Rough figures, taken from calculations and perturbed at random

ferroelectric orthorhombic HfO2, C_O–Ta_Hf center / approximate HSE06 (remark: some electrons of C_O–Ta_Hf(-5) may be the host's own; C_O–Ta_Hf(-5) may not be converged) / (5-/3-) level's depth below the conduction band minimum 0.57 eV